This document contains no calculations or measurements, only machine-learned estimates of what each named method would give. Some random noise has been added.

The surrogate HSE06 value of the binding energy for SiGe (F-43m) containing an interstitial Nb atom and a single B interstitial as nearest neighbours (remark: all defects neutral) is 1.8 eV.
Q: What is the surrogate HSE06 total binding energy (fully separated minus clustered, neutral charge states throughout) for the vacancy-dopant cluster B2PV in germanium? A: 1.7 eV.
The surrogate HSE06 data give the pair binding strength (energy by which the neutral pair lies below its separate neutral constituents) for a defect pair in silicon with a single Al interstitial next to a single In atom replacing Si as 1.92 eV.
For the nearest-neighbour configuration of the Ni interstitial and C at a site normally held by Si in SiGe, ordered as zinc blende (the real alloy is random), the binding energy (drop in energy from two distant neutral defects to one neutral pair) at the surrogate HSE06 level of theory is 0.5 eV.
For an interstitial Nb atom bound to a cluster of three N substituted next to a vacancy in silicon, surrogate HSE06 gives the trapping energy (energy released when the neutral cluster binds one more neutral interstitial) as 1.9 eV.
Q: What is the surrogate HSE06 defect binding energy (pair and separate parts all uncharged, positive means bound) for an extra Sc atom between lattice sites as a nearest neighbour of an interstitial Ta atom in silicon? A: 1.71 eV.
When a single Mn interstitial and an extra C atom between lattice sites on neighbouring sites in Si (Fd-3m) is treated with surrogate HSE06, the pair binding energy (energy of the isolated neutral defects minus that of the neutral pair) is 1.7 eV.
